Estimates for ideal, clean interfaces

## P42/mnm MoO2(001) on Pm-3n W(100)
ML-estimated r²SCAN+rVV10 results
interfacial work of separation: 4.51 J/m2

## Fm-3m DyH2(111) on Fm-3m Rb2PbCl6(111)
ML-estimated r²SCAN+rVV10 results
remark: this method failed a lab check: work of separation
interfacial work of separation: 2.02 J/m2

## cubic Nb$_{3}$Pt(110)/cubic SrTl(110) interface
ML-estimated r²SCAN+rVV10 results
interfacial work of separation: 2.49 J/m2

## P63/mmc NiSb(0001) on Fm-3m Co(100)
ML-estimated r²SCAN+rVV10 results
interfacial work of separation: 3.5 J/m2

## face-centered cubic gold(111)/β-Mn-type Mo$_{3}$Al$_{2}$C(100) interface
ML-estimated r²SCAN+rVV10 results
interfacial work of separation: 3.01 J/m2

## hexagonal cobalt(0001)/D019 trititanium aluminide (10$\bar{1}$0) interface
ML-estimated r²SCAN+rVV10 results
interfacial work of separation: 4.53 J/m2

## γ-Mg$_{2}$GeO$_{4}$(111)/hexagonal Al$_{5}$C$_{3}$N(0001) interface
ML-estimated r²SCAN+rVV10 results
interfacial work of separation: 1.81 J/m2

## CsCl-type ErMg(110)/cubic titanium carbide (100) interface
ML-estimated r²SCAN+rVV10 results
interfacial work of separation: 2.64 J/m2

## Cmcm YSi(001) on Fm-3m LaMg3(100)
ML-estimated r²SCAN+rVV10 results
interfacial work of separation: 1.88 J/m2

## orthorhombic copper antimony disulfide (001)/orthorhombic YCuS$_{2}$(100) interface
ML-estimated r²SCAN+rVV10 results
interfacial work of separation: 0.69 J/m2

## Pnma SrRuO3(100) on P63/mmc Nb2AlC(0001)
ML-estimated r²SCAN+rVV10 results
interfacial work of separation: 3.77 J/m2

## P42/mnm CoGa3(001) on Fm-3m NaI(100)
ML-estimated r²SCAN+rVV10 results
remark: this method failed a lab check: work of separation
interfacial work of separation: 0.59 J/m2